compound, space group, functional, hole effective mass in the ab plane [mₑ]
RbBiCo2Cl8, R-3, ML-r2SCAN+U+rVV10, 11.6
MgC2, P43212, ML-r²SCAN, 4.1
ordered AlAs0.5P0.5, "P-4m2, no. 115", ML-r²SCAN, 0.52
PKS3, R3c, ML-r²SCAN, 2.50
Pu3KAg4O12, "I4/mmm, no. 139", ML-r²SCAN, 2.73
LiY5S8, "I-4, no. 82", ML-r²SCAN, 0.88
ordered Rb0.5K0.5SrAs, "P4mm, no. 99", ML-r2SCAN+rVV10, 1.89
In2LaBiO6, "R3, no. 146", ML-r²SCAN, 2.58
GeCaCl4, "I41/amd, no. 141", ML-r2SCAN+U+rVV10, 1.69
In3Hf2Ra2K3O12, "R-3m, no. 166", ML-r²SCAN, 1.25
SeS6Cl3, "R-3c, no. 167", ML-r2SCAN+rVV10, 4.6
ordered RbIn0.5Ga0.5O2, "I-4, no. 82", ML-r²SCAN, 4.9
SrPb2B2O6, "P-3, no. 147", ML-r2SCAN+rVV10, 3.6
ReNCl4, I4, ML-r2SCAN+rVV10, 7.5
FeCrO4, P3121, ML-r2SCAN+U, 9.4
SnLiAc3Se7, "P63, no. 173", ML-r2SCAN+rVV10, 1.05
TlCeMo2O8, P-3m1, ML-r2SCAN+U, 33
AlAsSe4, "P-42c, no. 112", ML-r2SCAN+rVV10, 1.29
Co2CdBr6, "P-31m, no. 162", ML-r2SCAN+U, 2.53
potassium chlorate, "R3, no. 146", ML-r²SCAN, 7.1
TaYMg2O6, "R3, no. 146", ML-r2SCAN+U, 4.3
RbMgSb, P4/nmm, ML-r2SCAN+rVV10, 0.42
K3AmF8, I4/mmm, ML-r²SCAN, 13.7
K2PoBr6, I4/m, ML-r2SCAN+rVV10, 2.82
Cs6TeO6, "R-3, no. 148", ML-r²SCAN, 8.5
calcium magnesium nitride, "P-3m1, no. 164", ML-r²SCAN, 1.35
Ag4TiS4, I-42m, ML-r2SCAN+rVV10, 1.12
CdBeCs2As2, "P-4m2, no. 115", ML-r2SCAN+rVV10, 0.41
NiMgPdF6, "P-31c, no. 163", ML-r2SCAN+U, 9.6
Ge2GaCr3O8, "R-3m, no. 166", ML-r2SCAN+U, 2.28
CdCaBaAs2, "P3m1, no. 156", ML-r2SCAN+rVV10, 0.51
Cu3KSeS, "P3m1, no. 156", ML-r2SCAN+rVV10, 0.47